Machine-learning estimates, not calculations

| Formula | Symmetry | Case | Theory | Remark | Result |
|---|---|---|---|---|---|
| 4H-silicon carbide | P6_3mc | Te_Si–P_Si | ML-estimated HSE06 | shallow levels aren't counted | E(+/0) - E_VBM 3.04 eV |
| AlN (aluminum nitride) | - | Co_i–Se_N | estimated HSE06 | shallow levels aren't counted | E_CBM - E(2+/+) 1.81 eV |
| α-Al2O3 | R-3c | Ga on Al's site next to K on Al's site | ML-estimated HSE06 | shallow levels aren't counted | E_CBM - E(0/-) 6.43 eV |
| monoclinic HfO2 | P21/c | Mg on Hf's site next to interstitial Co | ML-predicted HSE06 | - | complex binding energy for neutral pair from neutral constituents (positive = bound) 6.05 eV |
| hafnon (hafnium orthosilicate) | - | Ga_Hf–As_Si | ML-HSE06 | shallow levels aren't counted | E_CBM - E(0/2-) 2.37 eV |
| beta-silicon nitride | - | C_Si–C_N | ML-predicted HSE06 | - | complex binding energy for Fermi level at the valence band maximum (positive = bound) 2.27 eV |
| β-gallia | - | O_i–Be_Ga | ML-estimated HSE06 | - | complex binding energy for Be_Ga^{-} + O_i^{2-} → (Be_Ga–O_i)^{3-} (positive = bound) -0.6 eV |
| CdTe (cadmium telluride) | - | V_Cd–Sr_Cd | ML-predicted HSE06 | shallow levels aren't counted | E(0/2-) - E_VBM 0.65 eV |
| c-boron nitride | - | Ni_i–K_B | ML-estimated HSE06 | - | complex binding energy for Fermi level at the valence band maximum (positive = bound) 0.74 eV |
| TiO2 | I41/amd | Mn migration by the interstitial mechanism, anatase, charge +2 | ML-predicted r2SCAN | - | migration barrier 0.84 eV |
| HfZrO4 (HZO) | Pc | V_O–Mn_Zr, ordered arrangement of the alloy atoms | surrogate HSE06 | shallow levels aren't counted | E(-/2-) - E_VBM 4.38 eV |
| C (carbon) | Fd-3m | C_i–O_C | surrogate HSE06 | shallow levels aren't counted | E_CBM - E(+/0) 3.97 eV |